# Values estimated by a neural network for materials that may not exist (not first-principles results)

| crystal | symmetry | system | theory | remark | result |
|---|---|---|---|---|---|
| ZrCr2 on 6H-SiC(000-1) | - | - | ML-r2SCAN with HSE06 band edges | this method failed a lab check | electron injection barrier 1.46 eV |
| NbOsRu2 | Fm-3m, No. 225 | (331) surface plane | ML-r2SCAN meta-GGA | - | surface energy 2.71 J/m2 |
| Ge3Li4S10Si | P1, No. 1 | - | ML-r2SCAN meta-GGA | - | electron effective mass m* 1.32 m_0 |
| CaO8TiV2 | I-4m2, No. 119 | point defect Nb_{Ti} | ML-r2SCAN with HSE06 band edges | further charges may be stable | (1+/0) thermodynamic transition level above the valence band edge 3.13 eV |